an ML model of an optimally tuned hybrid with spin-orbit coupling gives LiAlGe2As4 (space group I-4) a predicted E_gap of 1.4 eV.